Machine-learning estimates, not calculations

ML-estimated r2SCAN+rVV10 predicts that the Zr(0001)/KAs(010) interface (remark: this method failed a lab check: work of separation) has a work of separation of 1.01 J/m². ML-estimated r2SCAN+rVV10 predicts that the Cs2HgO2(101)/Sn2S3(001) interface has a work of separation of 0.25 J/m². ML-estimated r2SCAN+rVV10 gives P4/mmm CuAu(101) on I4/mcm Nb5Ge3(211) a work of separation of 2.99 J/m². ML-estimated r2SCAN+rVV10 gives the BaSnO3(100)/RbO(001) interface a work of separation of 0.75 J/m². ML-estimated r2SCAN+rVV10 predicts that I4/mmm WSi2(110) on Pm-3m ScAl3(110) has a work of separation of 3 J/m². ML-estimated r2SCAN+rVV10 predicts that the fcc Co(111)/bcc W(100) interface has a work of separation of 5.03 J/m². ML-estimated r2SCAN+rVV10 gives the ZnSb(010)/LaSF(001) interface a work of separation of 0.43 J/m². ML-estimated r2SCAN+rVV10 predicts that the Ba(110)/VB(111) interface (remark: this method has passed no lab check, and failed one on pairs that react) has a work of separation of 2.07 J/m².